Values estimated by a neural network for real and hypothetical materials (not simulated directly).

[ML-r²SCAN+rVV10] V-terminated SrVO3 (001) (cubic perovskite type) covered by Ni (111) (remark: this method failed a lab check): reversible work per unit area to separate the interface into two free surfaces = 1.91 J/m²
[ML-r²SCAN+rVV10] LiYF4 (112) (scheelite type) covered by Cu3Au (111) (remark: this method failed a lab check): reversible work per unit area to separate the interface into two free surfaces = 0.44 J/m²